Output of a DFT surrogate (not calculations)

Co2 Mg2 Sc1 Zn1(111) slab (#63) by ML-DFT (r2SCAN) -> work function Φ 3.64 eV
Zr16GeSi7 (I422), (100) surface by ML-DFT (r2SCAN) -> work function Φ 3.67 eV
Co5Mo (Cmmm), (021) surface by ML-r2SCAN+rVV10 -> work function Φ 4.44 eV
Ag6 Ca2 Ni2 Sr1 Y4(114) slab (#139) by ML-DFT (r2SCAN) -> work function Φ 3.02 eV
La6 O1 Sc2(100) slab (#14) by ML-DFT (r2SCAN) -> work function Φ 2.73 eV
In2W2N3 (P63/mmc), (10-11) surface by ML-r2SCAN+rVV10 -> work function Φ 4.43 eV
La1 Rh1 Sn1(001) slab (#62) by ML-DFT (r2SCAN) -> work function Φ 2.91 eV
B2 Si1 Ti5(001) slab (#140) by ML-DFT (r2SCAN) -> work function Φ 4.36 eV
Ba3 Ge2 Na4(0001) slab (#164) by ML-DFT (r2SCAN) -> work function Φ 2.38 eV
Y2Th2N3 (R-3m), (01-18) surface by ML-DFT (r2SCAN) -> work function Φ 2.41 eV
C1 Mo2(20-21) slab (#194) by ML-DFT (r2SCAN) -> work function Φ 4.35 eV
B2 Nb1 Ti1(010) slab (#38) by ML-DFT (r2SCAN) -> work function Φ 3.60 eV